Neural-network predictions for real and hypothetical materials (not simulated directly):

ML-r²SCAN+rVV10 run on a-Ga5Sn13Te82 (remark: a learned potential made the glass) finished: formation energy = 0.00 eV/atom
ML-r²SCAN run on FeMoZnP2 (I-4m2) finished: formation energy = -0.31 eV per atom
ML-r²SCAN+rVV10 run on Mg2Ni3B2 (Cmmm), (111)-oriented surface finished: work function = 4.46 eV
ML-r²SCAN+rVV10 run on a-Hf0.58B0.42OxNy (N/(N+O) = 0.25) (remark: a learned potential made the glass) finished: density = 7.19 g/cm³
ML-r²SCAN run on Au4PtMn (C2/m) finished: formation energy = -0.20 eV per atom
ML-HSE06 run on amorphous Si50Ta44Ti6 oxynitride with 40% N (remark: a learned potential made the glass) finished: predicted gap with tail states = 3.13 eV
ML-r²SCAN with HSE06 band edges run on VGaO4 (Cmcm), tin on the vanadium site (Sn_V) (remark: further charges may be stable) finished: transition level above valence band (0/-1) = 1.89 eV
ML-RPBE run on WTi3 (Fm-3m), (110)-oriented surface finished: adsorption energy of H by RPBE = -0.87 eV
ML-r²SCAN run on NbAlO4 (Cmmm), (100)-oriented surface finished: ionization potential = 7.74 eV
ML-r²SCAN with HSE06 band edges run on Ca3Ti2O7 (Cmc21), Al on Ti's site (remark: further charges may be stable) finished: transition level above valence band (0/-1) = 0.97 eV
ML-r²SCAN run on AlFeNi2 (Fm-3m), (111)-oriented surface finished: work function = 4.28 eV
an ML model of the study of adsorption in HSE06 (starting from r²SCAN's structures) run on Ir (Fm-3m), (110)-oriented surface finished: adsorption energy of CO by HSE06 = -2.21 eV
ML-r²SCAN run on ZnLa gate electrode on a-HfO2 (remark: a learned potential made the glass; this method failed a lab check) finished: effective work function = 3.31 eV
an ML model of a dielectric-dependent hybrid+SOC run on β-In0.5Al0.5GaO3/β-Ga1.25Al0.75O3 heterostructure (substrate: β-Al1.5Ga0.5O3(001)) (remark: this method failed a lab check) finished: electron barrier from the first layer into the second = 0.89 eV
ML-r²SCAN run on LaIr2/InGaAs2 (001) metal-semiconductor junction finished: interface energy = 0.05 J/m²
ML-HSE06 run on PtN2O7 (Pc), (010) surface, from the bulk band edges finished: ionization potential = 9.54 eV